Formula  Symmetry  Case  Functional  Remark  Result
Hg2Br3Cl  Pmm2  -  ML-r2SCAN+rVV10  -  heat of formation -0.59 eV per atom
Ag1 O3 S2 Sn2 Sr1 Y1  P1̄  -  ML-r2SCAN meta-GGA  -  average electron effective mass 0.51 m_e
B3 O12 Ta2 V1  I4₁/amd  vacancy-mediated Ta self-diffusion, ion charge: 2, path: the easiest  ML-HSE06 on a learned potential's paths  -  migration energy 3.40 eV
B4 Ta3  Immm  -  ML-r2SCAN meta-GGA  -  ρ(300 K) 9.9 μΩ cm
TlNdTe2  R-3m  -  ML-HSE06 hybrid DFT  -  ε_inf 8.7
Au1 Bi1 K2  P2₁/m  (011) surface plane  ML-r2SCAN meta-GGA  -  surface energy σ 0.24 J/m^2
Mg2Al3Ag3Rh2  P3  -  ML-r2SCAN meta-GGA  -  heat of formation -0.43 eV per atom
Ga2 Ge1 O5  Cmcm  -  ML-r2SCAN meta-GGA  -  static dielectric constant κ 17.0
BiAlSiO5  P21/c  -  ML-HSE06 hybrid DFT  -  predicted bandgap energy 5.07 eV
Gd3BCl3  I4132  -  ML-r2SCAN meta-GGA  -  compression modulus 44.9 GPa
Ba1 Cu1 P1  P6̄m2  (101̄2) surface plane  ML-r2SCAN meta-GGA  -  ionization potential 2.67 eV
TiOs/diamond(110) stack  -  -  ML-r2SCAN with HSE06 band edges  this method failed a lab check  φBn 4.33 eV
B2 Hf2 Nd1  Cmme  (100) surface plane  ML-r2SCAN meta-GGA  -  surface energy σ 1.53 J/m^2
MgCN2  P63/mmc  interstitial N  ML-r2SCAN with HSE06 band edges  further charges may be stable  (+/0) level relative to the valence band maximum 0.51 eV
SiRuP  Pnma  (112) surface  ML-r2SCAN meta-GGA  -  work function Φ 4.86 eV
In0.3125Ga0.6875As/AlAs0.9375Sb0.0625 on In0.125Al0.875As(001)  -  -  ML-HSE06 with spin–orbit coupling  this method failed a lab check  barrier height for holes going from In₀.₃₁₂₅Ga₀.₆₈₇₅As to AlAs₀.₉₃₇₅Sb₀.₀₆₂₅ 0.50 eV
CoAl(110)–ilmenite-type MgTiO₃(101̄4) interface  -  -  ML-r2SCAN+rVV10 with HSE06 band edges  -  φBn 1.06 eV
Ba3 Cs5 Cu9 K4 O16  P6₃/mmc  -  ML-r2SCAN meta-GGA  -  heat of formation -1.39 eV per atom
As2 Pt1  Pnnm  -  ML-r2SCAN meta-GGA  -  plasma energy 2.22 eV
Hf1 O8 Si3  P1̄  O self-interstitial  ML-r2SCAN with HSE06 band edges  further charges may be stable  (+/0) level relative to the valence band maximum 1.27 eV
amorphous Zr–Te–Se (23 at.% Zr, 25 at.% Te and 52 at.% Se)  -  -  ML-r2SCAN meta-GGA  a learned potential made the glass  static relative permittivity 21.3
amorphous As34Sb6Se38Te22  -  -  an ML model of a learned potential  -  mass per unit volume 4.78 g/cc
Ag1 Rb1 S3 Zr1  P2₁/m  (103) surface plane  ML-r2SCAN+rVV10  -  ionization potential 4.10 eV
cubic LaP(100)/orthorhombic Sc₂Te₃(001) heterointerface  -  -  ML-r2SCAN+rVV10 with HSE06 band edges  -  barrier height for holes going from LaP to Sc₂Te₃ -0.26 eV